Within ML-r2SCAN+rVV10, the molybdite-type molybdenum trioxide (100)/silver(111) interface (remark: this method failed a lab check) is found to have a work of separation (WoS) of 0.71 J/m^2.
the titanium dioxide (101) (rutile type)/titanium(0001) interface was studied in ML-r2SCAN+rVV10 (remark: this method failed a lab check), where its work of separation (WoS) equals 3.68 J/m^2.
Within ML-r2SCAN+rVV10, the rock salt-type tantalum carbide (110)/nickel(001) interface (remark: this method failed a lab check) is found to have a work of separation (WoS) of 4.75 J/m^2.
the scheelite-type calcium tungstate (001)/cerium(001) interface was studied in ML-r2SCAN+rVV10 (remark: this method failed a lab check), where its work of separation (WoS) equals 1.56 J/m^2.
Within ML-r2SCAN+rVV10, Ti(0001) on Mo2C(111) (ζ-Fe2N structure) (remark: this method failed a lab check) is found to have a work of separation (WoS) of 4.79 J/m^2.
Ru(0001) on C(111) (diamond structure) was studied in ML-r2SCAN+rVV10 (remark: this method failed a lab check), where its work of separation (WoS) equals 2.70 J/m^2.
Within ML-r2SCAN+rVV10, Pb(111) on V-ended V3Si(001) (A15 structure) (remark: this method failed a lab check) is found to have a work of separation (WoS) of 2.07 J/m^2.
the rock salt-type potassium bromide (110)/zinc(0001) interface was studied in ML-r2SCAN+rVV10 (remark: this method failed a lab check), where its work of separation (WoS) equals 0.34 J/m^2.
the C-terminated tungsten carbide-type molybdenum monocarbide (0001)/silver(001) interface was studied in ML-r2SCAN+rVV10 (remark: this method failed a lab check), where its work of separation (WoS) equals 2.71 J/m^2.
Within ML-r2SCAN+rVV10, Cu(001) on Al-ended Ti2AlC(0001) (211 MAX structure) (remark: this method failed a lab check) is found to have a work of separation (WoS) of 3.42 J/m^2.
Within ML-r2SCAN+rVV10, Sb(0001) on BaWO4(001) (scheelite structure) (remark: this method failed a lab check) is found to have a work of separation (WoS) of 0.27 J/m^2.
Sb(0001) on LaOCl(001) (matlockite structure) was studied in ML-r2SCAN+rVV10 (remark: this method failed a lab check), where its work of separation (WoS) equals 0.23 J/m^2.